Surrogate-model predictions

WB (001) (I41/amd)/TiAlN2 (001) (P4/mmm) [rock salt (100)] was studied in ML-predicted r2SCAN+rVV10, where its work per unit area to separate the interface into two free surfaces equals 2.83 J/m2.
Within ML-predicted r2SCAN+rVV10, IrO2 (100) (P42/mnm)/CaBr2 (110) (Pnnm) (remark: this method failed a lab check: work of separation) is found to have a work per unit area to separate the interface into two free surfaces of 0.93 J/m2.
NbGe2 (0001) (P6222)/ThGe (100) (Fm-3m) was studied in ML-predicted r2SCAN+rVV10, where its work per unit area to separate the interface into two free surfaces equals 2.61 J/m2.
Within ML-predicted r2SCAN+rVV10, NbP (103) (I41md)/YSi2 (103) (I41/amd) is found to have a work per unit area to separate the interface into two free surfaces of 1.97 J/m2.
HfW2 (110) (Fd-3m)/BaPd (010) (Cmcm) was studied in ML-predicted r2SCAN+rVV10, where its work per unit area to separate the interface into two free surfaces equals 2.33 J/m2.
Within ML-predicted r2SCAN+rVV10, LuS (100) (Fm-3m)/PrMg (100) (Pm-3m) is found to have a work per unit area to separate the interface into two free surfaces of 1.83 J/m2.
Within ML-predicted r2SCAN+rVV10, GaSb (100) (F-43m)/LiBr (100) (Fm-3m) is found to have a work per unit area to separate the interface into two free surfaces of 0.22 J/m2.
Within ML-predicted r2SCAN+rVV10, Fm-3m La(111) on I-4 Ni3P(110) is found to have a work per unit area to separate the interface into two free surfaces of 2.91 J/m2.